At the ML-r2SCAN with HSE06 band edges level, the 4H-SiC (000-1)–Mg2Au interface (remark: this method failed a lab check) shows an electron barrier height of 1.46 eV.
At the ML-r2SCAN with HSE06 band edges level, the Ge (110)–WGe2 interface (remark: this method failed a lab check) shows an electron barrier height of 0.61 eV.
At the ML-r2SCAN with HSE06 band edges level, the Ge (001)–Pt3Sn interface (remark: this method failed a lab check) shows an electron barrier height of 0.66 eV.
According to ML-r2SCAN with HSE06 band edges, the H-terminated diamond (110)–Mo2B interface (remark: this method failed a lab check) has an electron barrier height of 4.79 eV.
According to ML-r2SCAN with HSE06 band edges, the AlGaAs2 (001)–Zr6FeAl2 interface (remark: this method failed a lab check) has an electron barrier height of 0.69 eV.
According to ML-r2SCAN with HSE06 band edges, the Si (111)–Ta2Co interface, with interfacial W (remark: this method failed a lab check) has an electron barrier height of 0.53 eV.
According to ML-r2SCAN with HSE06 band edges, the AlGaSb2 (110)–MoB interface (remark: this method failed a lab check) has an electron barrier height of 0.28 eV.
According to ML-r2SCAN with HSE06 band edges, the GaP (110)–V2C interface (remark: this method failed a lab check) has an electron barrier height of 1.11 eV.
At the ML-r2SCAN with HSE06 band edges level, W5Si3 on ZnO(0001) (remark: this method failed a lab check) shows an electron barrier height of -0.46 eV.
According to ML-r2SCAN with HSE06 band edges, Ca2In on 3C-SiC(001) (remark: this method failed a lab check) has an electron barrier height of 0.48 eV.
According to ML-r2SCAN with HSE06 band edges, the diamond (001)–IrSi interface (remark: this method failed a lab check) has an electron barrier height of 4.78 eV.
At the ML-r2SCAN with HSE06 band edges level, the 3C-SiC (001)–ScNi2Ga interface (remark: this method failed a lab check) shows an electron barrier height of 0.42 eV.